Values estimated by a neural network for possibly hypothetical materials:

Crystal, Space group, Method, Result
trigonal Sr6Co2O, P-3m1, ML-r²SCAN, Poisson's ratio σ 0.289
orthorhombic Sr10Co6Ag4Ru3Pt17, Pmm2, ML-r²SCAN, lowest plasma frequency ωp 1.25 eV